Predictions of a model fitted to DFT (not calculations)

[ML-HSE06 + spin-orbit coupling] Al0.1875Ga0.8125As–In0.125Ga0.875As heterointerface on a (001) In0.1875Ga0.8125P substrate (remark: this method failed a lab check): band offset CBM(In0.125Ga0.875As) − CBM(Al0.1875Ga0.8125As) = -0.3 eV
[ML-HSE06 + spin-orbit coupling] Al0.8125Ga0.1875Sb–Zn0.375Mg0.625S0.4375Se0.5625 heterointerface on a (001) InAs substrate (remark: this method failed a lab check): band offset CBM(Zn0.375Mg0.625S0.4375Se0.5625) − CBM(Al0.8125Ga0.1875Sb) = -0.5 eV